Pt₂Ni₅Si₄ in Cmce was studied in ML-DFT-r2SCAN, where its daylight through a 10 nm film equals 27.2 %.
Within ML-DFT-r2SCAN, zirconium monophosphide in P6₃/mmc is found to have a daylight through a 10 nm film of 31.1 %.
Within ML-DFT-r2SCAN, VPd3Pt in C2/m is found to have a daylight through a 10 nm film of 13.1 %.
Within ML-DFT-r2SCAN, NiGa2Fe6 in Amm2 is found to have a daylight through a 10 nm film of 24.1 %.
Within ML-DFT-r2SCAN, FeNi₅Ge₃ in Pnma is found to have a daylight through a 10 nm film of 26.8 %.
Np₂ScNi₁₂B₁₂ in Ibca was studied in ML-DFT-r2SCAN, where its daylight through a 10 nm film equals 25.8 %.
Within ML-DFT-r2SCAN, YPd3Ga2 in P4/mmm is found to have a daylight through a 10 nm film of 41.0 %.
Zn₃Rh₄Bi in R3̄m was studied in ML-DFT-r2SCAN, where its daylight through a 10 nm film equals 22.1 %.